A vacant In site (Va_In) in ordered In1.75Al0.25O3 [P-1, No. 2] (optimal growth conditions for forming the defect) was studied in ML-r2SCAN with HSE06 band edges (remark: further charges may be stable), where its formation energy with Fermi level at valence band top (charge +2) equals 3.38 eV.

La2NbO8As [P-1, No. 2] (300 K) was studied in ML-DFT-r2SCAN, where its isochoric heat capacity equals 2.23 MJ/(m³ K).

Within ML-DFT-r2SCAN, Rh5Mg4Ge [P4/mmm] is found to have a width of hyperbolic range of 0.000 eV.

Within ML-r2SCAN with HSE06 band edges, substitutional N on the O site (N_O) in Mg3TeO6 (magnesium orthotellurate) [R-3, No. 148] (remark: further charges may be stable) is found to have a transition level below conduction band (+1/0) of 3.75 eV.